ML-r²SCAN gives TaMn2Rh4Ge4 (P4/mmm) a DOS(E_F) of 0.394 per eV per atom. ML-r²SCAN predicts that tetragonal Ga5WPd2 (I4/mmm) has an ε″ (interband, 5 eV) of 11.6.